Compound & Symmetry & Functional & Imaginary part of the dielectric constant due to interband transitions at 3 eV \\
\hline
monoclinic Mg$_8$PdAg$_2$ & C2/m & ML-r²SCAN & 5.12 \\
Ba3PtP4 & Immm & ML-r²SCAN & 7.8 \\
Ho6Sc6Mn23Pd5Rh & Cmmm & ML-r²SCAN & 12.3 \\
Hf2ZrAgAs12Au2 & P-3m1 & ML-r²SCAN & 17.1 \\
rhombohedral Ag$_2$RhZn$_3$ & R-3m & ML-r²SCAN & 9.3 \\
Mg4Pt15Cu & Fm-3m & ML-r²SCAN & 11.0 \\
rhombohedral Ni$_2$Ga$_5$ & R-3m & ML-r²SCAN & 18.0 \\
tetragonal HfPt$_3$Si & I4mm & ML-r²SCAN & 16.3 \\
Hf2Pd9In & Pm & ML-r²SCAN & 18.0 \\
orthorhombic Ca$_4$Ag & Fdd2 & ML-r²SCAN & 1.70 \\
tetragonal TlLi$_6$S$_4$ & I4/mmm & ML-r²SCAN & 1.05 \\
rhombohedral La$_2$GaSn & R-3c & ML-r²SCAN & 12.5 \\
cubic Pt$_3$In & Pm-3m & ML-r²SCAN & 13.0 \\
orthorhombic Rh$_4$N$_3$As & Cmmm & ML-r2SCAN+rVV10 & 15.1 \\
Sn2AgPd3Ge4 & P4mm & ML-r²SCAN & 11.9 \\
Cu6IrZn5 & P2/m & ML-r²SCAN & 9.6 \\
orthorhombic Y$_3$Sn$_4$Ga$_4$ & Immm & ML-r²SCAN & 16.6 \\
trigonal Mg$_7$Hg$_2$ & P-3m1 & ML-r²SCAN & 4.82 \\
cubic Ga$_8$Ni$_9$Pt$_{21}$ & Fm-3m & ML-r²SCAN & 13.1 \\
hexagonal Y$_2$WFe$_3$ & P6$_3$/mmc & ML-r²SCAN & 16.2 \\
tetragonal La$_4$Zr$_7$InRu & P4mm & ML-r²SCAN & 13.5 \\
ZnPd5Al2 & I4/mmm & ML-r²SCAN & 9.2 \\
Ti3GaN & Cmcm & ML-r²SCAN & 13.4 \\
BaNiAs2 & Fmm2 & ML-r²SCAN & 7.69 \\
hexagonal SrYSn & P-62m & ML-r²SCAN & 10.9 \\
rhombohedral CaSc$_2$MgCo$_4$ & R-3m & ML-r²SCAN & 11.6 \\
tetragonal YScAg$_2$ & P4/mmm & ML-r²SCAN & 6.97 \\
Mo3Zn4 & I4/mmm & ML-r²SCAN & 25.3 \\
trigonal Y$_{21}$Zn$_{16}$Sb$_3$Rh$_8$ & P3m1 & ML-r²SCAN & 12.1 \\
hexagonal CaGe$_5$ & P6/mmm & ML-r²SCAN & 16.8 \\
tetragonal HfFeRa & I4/mmm & ML-r²SCAN & 11.4 \\
orthorhombic LaYAl$_4$Co$_4$ & Cmme & ML-r²SCAN & 11.6 \\